Surrogate-model predictions

Compound	Functional	Remark	Result
trigonal Ta2C (0001)/cubic HfW2 (111) interface	surrogate r2SCAN+rVV10	-	work of separation per unit area 6.75 J/m2
Os(0001) on SnO2(100) (rutile structure)	surrogate r2SCAN+rVV10	this method failed a lab check: a work of adhesion's change between two substrates	interface separation energy 1.87 J/m2
trigonal Ti2O (01-11)/monoclinic NbSb2 (001) interface	surrogate r2SCAN+rVV10	-	work of separation per unit area 2.79 J/m2
chalcopyrite AgGaTe2 (101)/cubic SiC2N4 (110) interface	surrogate r2SCAN+rVV10	-	work of separation per unit area 0.42 J/m2